Machine-learning estimates for materials that may not exist

## MgCdScSi2N5 [P21]
ML-DD-RSH-CAM with spin-orbit coupling results
predicted band gap: 4.56 eV

## V3GaB4Mo2O18 [C2/m]
ML-HSE06 results
predicted band gap: 2.01 eV

## ordered SiSn0.5Ge3.5C3 [No. 215]
ML-HSE06 results
predicted band gap: 0.97 eV

## U2RuBa3O9 [No. 14]
ML-HSE06 results
predicted band gap: 2.16 eV

## ZnCs2Cl4 [No. 33]
ML-HSE06 results
predicted band gap: 6.07 eV

## CoTlSrP2 [No. 6]
ML-HSE06 results
predicted band gap: 0.00 eV

## PbCa3Se4 [No. 221]
ML-evGW0 results
predicted band gap: 1.76 eV

## AsSb [No. 198]
ML-HSE06 results
predicted band gap: 0.72 eV

## CdTlB2AsF12 [No. 62]
ML-HSE06 results
predicted band gap: 6.72 eV

## Mg6Al2Hg3I16Cl8 [No. 2]
ML-HSE06+D3 results
predicted band gap: 2.70 eV

## PdCrO5 [C2/c]
ML-HSE06 results
predicted band gap: 1.43 eV

## MgH2P2O7 [No. 15]
ML-HSE06 results
predicted band gap: 7.92 eV

## ordered Cs2ZnI0.875Br3Cl0.125 [No. 8]
ML-HSEsol results
predicted band gap: 4.45 eV

## CuNiSe3 [C2/m]
ML-HSE06 results
predicted band gap: 0.00 eV

## Ac3SiN4F [No. 140]
ML-HSE06 results
predicted band gap: 2.72 eV

## ZnScCsTe3 [No. 63]
ML-DD-RSH-CAM with spin-orbit coupling results
predicted band gap: 1.82 eV

## BiSb3S6 [Pmn21]
ML-HSE06 results
predicted band gap: 1.66 eV

## SnPb2O6 [No. 162]
ML-HSE06 results
predicted band gap: 1.02 eV

## HgCeTeS2 [No. 136]
ML-HSE06 results
predicted band gap: 0.93 eV

## CeOI [No. 129]
ML-HSE06 results
predicted band gap: 3.25 eV

## ZrCeBa3Se6 [No. 167]
ML-HSE06 results
predicted band gap: 0.27 eV

## Pb2NbTa2ZrDyO13 [No. 88]
ML-HSE06 results
remark: 4f levels left out
predicted band gap: 3.88 eV

## Y3Gd3Li2Cl6O8 [No. 2]
ML-G0W0 with spin-orbit coupling results
predicted band gap: 6.21 eV

## Cu3ThLaBaSb4 [No. 24]
ML-G0W0 with spin-orbit coupling results
predicted band gap: 0.40 eV

## RhHgRbCl6 [No. 149]
ML-HSE06 results
predicted band gap: 3.46 eV

## Nb3Fe3N8 [No. 14]
ML-HSE06 results
predicted band gap: 0.75 eV

## Ga16PdCo47 [No. 42]
ML-HSE06 results
predicted band gap: 0.00 eV

## CuInI3Te [P1]
ML-HSE06 results
predicted band gap: 1.10 eV

## MgP2 [No. 14]
ML-G0W0 with spin-orbit coupling results
predicted band gap: 2.09 eV

## BiRaKTeO6 [No. 216]
ML-HSE06 results
predicted band gap: 2.57 eV

## CaSi4O9 [No. 4]
ML-HSE06 results
predicted band gap: 6.69 eV

## ordered CdSe0.75S0.25 [No. 148]
ML-HSE06+D3 results
predicted band gap: 1.59 eV